ML-r2SCAN+U predicts that ZnRh2O4 (210) (No. 62) has an ionization energy of 5.2 eV.
ML-r2SCAN predicts that SmHoBrClO2 (001) (No. 18) (remark: 4f levels left out) has an ionization energy of 7.6 eV.
ML-r2SCAN+rVV10 gives CaHCl2 (010) (No. 12) an ionization energy of 7.4 eV.
ML-r2SCAN gives NH4BH4 (001) (No. 28) an ionization energy of 7.1 eV.
ML-r2SCAN predicts that Sr6Al2O9 (2-1-12) (No. 162) has an ionization energy of 3.4 eV.
ML-r2SCAN gives Sc2IrO6 (100) (No. 19) an ionization energy of 6.2 eV.
ML-r2SCAN+rVV10 predicts that CaMgF4 (001) (No. 88) has an ionization energy of 9.0 eV.
ML-r2SCAN predicts that MgAlH5 (001) (No. 20) has an ionization energy of 6.3 eV.
ML-r2SCAN predicts that the (010) surface of Mg2ZrO4 (C2/c) has an ionization energy of 6.1 eV.
ML-r2SCAN+rVV10 gives Mg8ZnSe9 (11-21) (No. 156) an ionization energy of 6.0 eV.
ML-r2SCAN predicts that Ca3Al2O6 (01-12) (No. 148) has an ionization energy of 4.5 eV.
ML-r2SCAN predicts that LiZr5N7 (130) (No. 63) has an ionization energy of 4.0 eV.